compound  space group  system  functional  remark  result
AlPb on amorphous ZrO2  -  -  ML-DFT (r2SCAN)  a learned potential made the glass; this method failed a lab check  effective work function 3.73 eV
AgTiO(AsO4)  C2/c  (001) facet, from the bulk band edges  ML-hybrid DFT (HSE06)  -  ionization potential 7.52 eV
PdPtS4  P21/c  interstitial Cu  an ML model of the study of a defect (r2SCAN+rVV10, against HSE06's band edges)  further charges may be stable  defect's formation energy in mid-gap, under the growth that favours it 1.00 eV
AlVSi7O18  P1  -  ML-r2SCAN+rVV10  -  mean electron effective mass 32 electron masses